Machine-learning estimates, not calculations

Task: estimate the ML-predicted r2SCAN+rVV10 result for MgB₂(101̄0) (P6/mmm) grown on Nb(110) (Im3̄m).
Answer: W_sep 5.42 J m⁻²

Task: estimate the ML-predicted r2SCAN+rVV10 result for TiSi₂(001) (Fddd) grown on IrF₃(011̄2) (R3̄c) (remark: this method failed a lab check: work of separation).
Answer: W_sep 2.29 J m⁻²

Q: What does ML-predicted r2SCAN+rVV10 give for Li(110) (Im3̄m) grown on Hf₅Ge₃(101̄0) (P6₃/mcm)?
A: The W_sep is 2.05 J m⁻².

Q: What does ML-predicted r2SCAN+rVV10 give for Re-ended ReB₂(0001) covered by Ti(0001) (remark: this method has passed no lab check, and failed one on pairs that react)?
A: The W_sep is 5.62 J m⁻².

Task: estimate the ML-predicted r2SCAN+rVV10 result for LaRhO₃(100) (Pnma) grown on Sn₂S₃(101) (Pnma).
Answer: W_sep 0.86 J m⁻²

Task: estimate the ML-predicted r2SCAN+rVV10 result for Tc(101̄1) (P6₃/mmc) grown on Ru(0001) (P6₃/mmc).
Answer: W_sep 5.51 J m⁻²

Q: What does ML-predicted r2SCAN+rVV10 give for SiGe(110) (F4̄3m) grown on ZnO(112̄0) (P6₃mc)?
A: The W_sep is 1.97 J m⁻².

Task: estimate the ML-predicted r2SCAN+rVV10 result for PtCoO₂(011̄2) (R3̄m) grown on KSmS₂(101̄1) (R3̄m) (remark: this method failed a lab check: work of separation).
Answer: W_sep 0.8 J m⁻²

Q: What does ML-predicted r2SCAN+rVV10 give for TaNi₃(100) (Pmmn) grown on YFeO₃(110) (Pnma) (remark: this method failed a lab check: work of separation)?
A: The W_sep is 2.81 J m⁻².

Q: What does ML-predicted r2SCAN+rVV10 give for IrGe(001) (Pnma) grown on FeRh(110) (Pm3̄m)?
A: The W_sep is 3.17 J m⁻².

Task: estimate the ML-predicted r2SCAN+rVV10 result for Hf₅Al₃N(0001) (P6₃/mcm) grown on InP(111)B (F4̄3m) (remark: this method failed a lab check: work of separation).
Answer: W_sep 2.8 J m⁻²

Q: What does ML-predicted r2SCAN+rVV10 give for PbSe(111) (Fm3̄m) grown on PbF₂(111) (Fm3̄m)?
A: The W_sep is 0.34 J m⁻².

Q: What does ML-predicted r2SCAN+rVV10 give for HfTe₂(0001) (P3̄m1) grown on NbAs(103) (I4₁md)?
A: The W_sep is 0.49 J m⁻².

Q: What does ML-predicted r2SCAN+rVV10 give for Ta₂C(0001) covered by Sc(0001) (remark: this method has passed no lab check, and failed one on pairs that react)?
A: The W_sep is 4.12 J m⁻².

Task: estimate the ML-predicted r2SCAN+rVV10 result for Ni₃C(112̄3) (R3̄c) grown on Ni₂Ge(001) (Pnma).
Answer: W_sep 3.81 J m⁻²

Q: What does ML-predicted r2SCAN+rVV10 give for Ru(0001) (P6₃/mmc) grown on Cs₂PbCl₆(100) (Fm3̄m) (remark: this method failed a lab check: work of separation)?
A: The W_sep is 0.51 J m⁻².

Task: estimate the ML-predicted r2SCAN+rVV10 result for Ru(0001) (P6₃/mmc) grown on GeS(100) (Pnma) (remark: this method failed a lab check: work of separation).
Answer: W_sep 2.17 J m⁻²

Q: What does ML-predicted r2SCAN+rVV10 give for Pd₄S(110) (P4̄2₁c) grown on WC(101̄1) (P6̄m2)?
A: The W_sep is 4.33 J m⁻².

Task: estimate the ML-predicted r2SCAN+rVV10 result for P63/mmc CuS(0001) on Pm-3n Nb3Pt(111).
Answer: W_sep 4.1 J m⁻²

Task: estimate the ML-predicted r2SCAN+rVV10 result for P6/mmm YCu5(0001) on P41212 SiO2(101) (remark: this method failed a lab check: work of separation).
Answer: W_sep 1.5 J m⁻²

Q: What does ML-predicted r2SCAN+rVV10 give for Pm-3m LaCd(110) on Pnma SrIn2O4(100) (remark: this method failed a lab check: work of separation)?
A: The W_sep is 3.09 J m⁻².

Task: estimate the ML-predicted r2SCAN+rVV10 result for Nb₅B₆(010) (Cmmm) grown on CrSi₂(101̄0) (P6₂22) (remark: this method failed a lab check: work of separation).
Answer: W_sep 4.66 J m⁻²

Task: estimate the ML-predicted r2SCAN+rVV10 result for Ni₃Se₂(011̄2) (R32) grown on Pb(100) (Fm3̄m).
Answer: W_sep 0.77 J m⁻²

Task: estimate the ML-predicted r2SCAN+rVV10 result for TiAl(001) (P4/mmm) grown on MoO₃(100) (Pnma) (remark: this method failed a lab check: work of separation).
Answer: W_sep 4.67 J m⁻²

Q: What does ML-predicted r2SCAN+rVV10 give for CuPN₂(110) (I4̄2d) grown on AgCu₂PS₄(010) (Pmn2₁)?
A: The W_sep is 0.83 J m⁻².

Task: estimate the ML-predicted r2SCAN+rVV10 result for Re(0001) (P6₃/mmc) grown on FeAl₃Si₂(110) (Pbcn).
Answer: W_sep 4.23 J m⁻²

Q: What does ML-predicted r2SCAN+rVV10 give for Ir₂P(111) (Fm3̄m) grown on Nb₃S₄(101̄0) (P6₃/m)?
A: The W_sep is 2.05 J m⁻².

Task: estimate the ML-predicted r2SCAN+rVV10 result for Pd₃Sn(100) (Pm3̄m) grown on CuAl₂(101) (I4/mcm).
Answer: W_sep 3.94 J m⁻²

Task: estimate the ML-predicted r2SCAN+rVV10 result for LaZn(100) (Pm3̄m) grown on SrO₂(001) (I4/mmm) (remark: this method failed a lab check: work of separation).
Answer: W_sep 6.83 J m⁻²

Q: What does ML-predicted r2SCAN+rVV10 give for TaN-ended Ta₂N(112̄1) covered by Sr(111) (remark: this method has passed no lab check, and failed one on pairs that react)?
A: The W_sep is 1.75 J m⁻².

Task: estimate the ML-predicted r2SCAN+rVV10 result for SrPd₂(100) (Fd3̄m) grown on CoSi₂(111) (Fm3̄m).
Answer: W_sep 2.64 J m⁻²

Task: estimate the ML-predicted r2SCAN+rVV10 result for InTe(100) (Fm3̄m) grown on BaAu₂O₄(101) (I4₁/a) (remark: this method failed a lab check: work of separation).
Answer: W_sep 0.89 J m⁻²